Estimates, from a fitted model

# ML-estimated band gap energy [eV]; ML-estimated formation energy [eV/atom]; ML-estimated heat conductivity [W/mK]; ML-estimated Debye temperature Θ_D [K]
Ba0.01Hg0.99BeTe2 is 1.32, -0.30, 1.3, 190
CsNa5Te3 is 2.53, -1.10, 1.2, 180
tetragonal CaRbSF (P4/nmm, tetragonal) is 4.88, -2.70, 2.2, 310
Ba2MnReN6 is 1.09, -0.60, 3.1, 300
KBiSe2S6 is 1.70, -0.36, 0.74, 180
Zn3NP is 1.11, -0.23, 4.5, 400
K3Nd2PS3O4 is 3.78, -2.47, 1.2, 280
SrFe2Se3 is 0.32, -0.98, 1.9, 200
As0.1P0.9 is 0.39, -0.04, 9, 300
Sc6Tc4WO20 is 1.58, -2.83, 4.8, 550
Cs2AgBiI3.1Br2.9 is 2.05, -1.11, 0.30, 120
Ba2Cl2O is 4.85, -2.95, 1.2, 200
Cs1.98K0.02Te is 3.42, -1.26, 0.74, 100
Cs2SnH6 is 3.61, -0.17, 1.3, 160
BaGa2B2Se7 is 2.74, -0.84, 0.8, 220
SrCuSeO is 1.02, -1.63, 2.0, 250